ML estimates for materials that may not exist (not first-principles results).

orthorhombic CeP2S7 in Fddd, no. 70, (1 1 1) slab, from the bulk band edges; ML-r2SCAN+rVV10; ionization energy 6.57 eV
La7Ti6InO24 in Pc, (010) surface, from the bulk band edges; ML-r²SCAN; ionization energy 6.42 eV
PrP3O9 in C2221, (110) surface, from the bulk band edges; ML-r²SCAN (remark: 4f levels left out); ionization energy 6.92 eV
monoclinic NdMo2SbO9 in C2/c, no. 15, (0 0 1) slab, from the bulk band edges; ML-r²SCAN (remark: 4f levels left out); ionization energy 7.72 eV
monoclinic SrCa3IrWO10 in P2_1, no. 4, (1 0 0) slab, from the bulk band edges; ML-HSE06; ionization energy 6.26 eV
BaScF5 in C2/c, (110) surface, from the bulk band edges; ML-HSE06; ionization energy 9.53 eV
trigonal K2Ge2Si2O7 in P-3m1, no. 164, (01-11) slab, from the bulk band edges; ML-r²SCAN; ionization energy 5.13 eV
zircon dysprosium orthovanadate, (1 0 0) slab, from the bulk band edges; ML-HSE06 (remark: 4f levels left out); ionization energy 8.80 eV
NiWO4 in P-1, (001) surface, from the bulk band edges; ML-r²SCAN; ionization energy 7.58 eV
orthorhombic BaCa2O3 in Immm, no. 71, (0 1 0) slab, from the bulk band edges; ML-r2SCAN+U; ionization energy 3.83 eV
rhombohedral cadmium metatitanate (CdTiO3) in R-3, no. 148, (31-42) slab, from the bulk band edges; ML-HSE06; ionization energy 7.84 eV
tetragonal Lu2Be2GeO7 in P-42_1m, no. 113, (2 0 1) slab, from the bulk band edges; ML-HSE06; ionization energy 7.71 eV
trigonal LiCr(TeO3)2 in P3, no. 143, (11-20) slab, from the bulk band edges; ML-r2SCAN+U; ionization energy 6.38 eV
trigonal aluminum orthotantalate (AlTaO4) in P3_121, no. 152, (01-17) slab, from the bulk band edges; ML-HSE06; ionization energy 9.24 eV
trigonal Cu4B2S6O25 in P-3, no. 147, (0001) slab, from the bulk band edges; ML-HSE06; ionization energy 9.41 eV
rhombohedral LiNdS2 in R-3m, no. 166, (0001) slab, from the bulk band edges; ML-r²SCAN (remark: 4f levels left out); ionization energy 5.07 eV
Mn5VO8 in C2/m, (31-2) surface, from the bulk band edges; ML-r2SCAN+U; ionization energy 4.81 eV
Ca2Mg5Si8O22F2 in Cmm2, (011) surface, from the bulk band edges; ML-r²SCAN; ionization energy 7.66 eV
tetragonal Ba2MgB12O21 in I-4, no. 82, (1 0 0) slab, from the bulk band edges; ML-r²SCAN; ionization energy 7.99 eV
BiWO4F in C2/m, (001) surface, from the bulk band edges; ML-HSE06; ionization energy 8.84 eV
hexagonal La3MnGaS7 in P6_3, no. 173, (12-30) slab, from the bulk band edges; ML-HSE06; ionization energy 5.77 eV
FeCuO2 in Cmcm, (010) surface, from the bulk band edges; ML-r²SCAN; ionization energy 5.29 eV
monoclinic TiGe2O6 in C2/c, no. 15, (0 0 1) slab, from the bulk band edges; ML-r²SCAN; ionization energy 8.50 eV
hexagonal Cs4RbKAs2 in P-6m2, no. 187, (21-32) slab, from the bulk band edges; ML-r2SCAN+rVV10; ionization energy 1.72 eV